Machine-learning estimates, not calculations

Calculations on a film of NiTe2 (0001) on Cu (111) with estimated r2SCAN+rVV10 yield a work of separation (WoS) of 1.56 J m⁻².
With estimated r2SCAN+rVV10, we obtain for a film of Si (110) on MgAl2O4 (100) a work of separation (WoS) of 2.39 J m⁻².
With estimated r2SCAN+rVV10, we obtain for Pmmn Cu3Al(100) on Im-3m Mo(111) a work of separation (WoS) of 3.56 J m⁻².
Calculations on a film of TaAs (001) on Fe3Al (100) with estimated r2SCAN+rVV10 yield a work of separation (WoS) of 4.96 J m⁻².
With estimated r2SCAN+rVV10, we obtain for a film of ZrRh3 (100) on PtGe2 (110) a work of separation (WoS) of 3.85 J m⁻².
Calculations on R3c BiAlO3(11-20) on Pm-3m KMgF3(110) with estimated r2SCAN+rVV10 yield a work of separation (WoS) of 1.84 J m⁻².
Calculations on a film of AlB2-type YSi2 (10-11) on Pt (111) with estimated r2SCAN+rVV10 yield a work of separation (WoS) of 3.77 J m⁻².
Calculations on a film of TaRu (111) on Ba2CaWO6 (110) with estimated r2SCAN+rVV10 (remark: this method failed a lab check: work of separation) yield a work of separation (WoS) of 2.59 J m⁻².
Calculations on a film of BaO2 (001) on cubic CsPbBr3 (100) with estimated r2SCAN+rVV10 yield a work of separation (WoS) of 0.41 J m⁻².
With estimated r2SCAN+rVV10, we obtain for a film of HoTl (110) on Rb2ZnCl4 (010) (remark: this method failed a lab check: work of separation) a work of separation (WoS) of 0.57 J m⁻².
With estimated r2SCAN+rVV10, we obtain for I4/mmm Bi2O2Se(112) on R-3m LiCoO2(10-14) a work of separation (WoS) of 0.81 J m⁻².
Calculations on a film of Nb3Sn (111) on Er2O2Se (0001) with estimated r2SCAN+rVV10 (remark: this method failed a lab check: work of separation) yield a work of separation (WoS) of 2.02 J m⁻².
Calculations on a film of Pt (110) on Ti2GaN (0001) with estimated r2SCAN+rVV10 yield a work of separation (WoS) of 6.2 J m⁻².
With estimated r2SCAN+rVV10, we obtain for the V-terminated V3Si (001) (A15 structure)/Ga (010) interface (remark: this method has passed no lab check, and failed one on pairs that react) an interfacial cleavage energy of 3.54 J m⁻².
With estimated r2SCAN+rVV10, we obtain for a film of Mo2C (101) on TaNi3 (010) a work of separation (WoS) of 4.57 J m⁻².
Calculations on a film of ZrOS (110) on rhombohedral BaTiO3 (11-20) with estimated r2SCAN+rVV10 yield a work of separation (WoS) of 1.49 J m⁻².